Estimates for ideal, clean interfaces

estimated r2SCAN+rVV10 gives trigonal Ge2As2Te5(0001) with an orthorhombic K2PtS2(011) overlayer a work of separation (WoS) of 0.4 J m⁻².
estimated r2SCAN+rVV10 gives cubic ZrO2(111) with a NaCl-type NdTe(100) overlayer (remark: this method failed a lab check: work of separation) a work of separation (WoS) of 0.8 J m⁻².